Estimated by a model fitted to DFT

RhTe (101̄0) on a NaBr (100) substrate | estimated r²SCAN+rVV10 (remark: this method failed a lab check: work of separation) | W_sep: 0.18 J/m²
Pt₃Sn (111)/Y₂Si₂O₇ (111) | estimated r²SCAN+rVV10 (remark: this method failed a lab check: a work of adhesion's change between two substrates) | W_sep: 0.86 J/m²
VRh₃ (100) on a ScRh₃ (100) substrate | estimated r²SCAN+rVV10 | W_sep: 6.56 J/m²
Rh (100) on a Ba₂MgWO₆ (100) substrate | estimated r²SCAN+rVV10 (remark: this method failed a lab check: work of separation) | W_sep: 1.6 J/m²
InTe (100) on a Te (101̄0) substrate | estimated r²SCAN+rVV10 (remark: this method failed a lab check: work of separation) | W_sep: 0.38 J/m²
V (110) on a CsGeI₃ (112̄0) substrate | estimated r²SCAN+rVV10 (remark: this method failed a lab check: work of separation) | W_sep: 1.72 J/m²
MnAl (001) on an YB₄ (110) substrate | estimated r²SCAN+rVV10 | W_sep: 3.74 J/m²
PdCoO₂ (011̄2) on a RbTbSe₂ (101̄4) substrate | estimated r²SCAN+rVV10 (remark: this method failed a lab check: work of separation) | W_sep: 0.78 J/m²